# Output of a DFT surrogate for known or invented materials (not first-principles results)

Crystal; Symmetry; System; Theory; Remark; Result
MgCdS2; I-42d; Cd vacancy, in the growth that favours it most; ML-r²SCAN with HSE06 band edges; further charges may be stable; formation energy (E_F = E_g/2) 2.31 eV
CdZn3Se4; P-43m; interstitial Li, in the growth that favours it most; ML-r²SCAN+rVV10 with HSE06 band edges; further charges may be stable; formation energy (E_F = E_g/2) 0.13 eV
Ca2MgAs2; #36; Ag interstitial defect (Ag_i), in the growth that favours it most; ML-r²SCAN+rVV10 with HSE06 band edges; further charges may be stable; formation energy (E_F = E_g/2) 1.14 eV
CdBe2Se3; #43; substitutional As impurity at the Se site (As_Se); an ML model of the study of a defect (r²SCAN, against HSE06's band edges, with one trapped carrier's self-interaction removed); further charges may be stable; defect formation energy at mid-gap under the most favorable growth conditions 0.40 eV
Mg2GeSe4; #62; substitutional Co impurity at the Ge site (Co_Ge), in the growth that favours it most; ML-r²SCAN with HSE06 band edges; further charges may be stable; formation energy (E_F = E_g/2) 1.25 eV
CaZnSe2; #62; Ca vacancy (V_Ca), in the growth that favours it most; ML-r²SCAN with HSE06 band edges; further charges may be stable; formation energy (E_F = E_g/2) 0.15 eV
Zn2Sn2As3P; C2; Ag on P's site, in the growth that favours it most; ML-r²SCAN+rVV10 with HSE06 band edges; further charges may be stable; formation energy (E_F = E_g/2) 1.52 eV
ZnGeAsP; #9; As-on-P antisite (As_P), in the growth that favours it most; ML-r²SCAN with HSE06 band edges; further charges may be stable; formation energy (E_F = E_g/2) -0.01 eV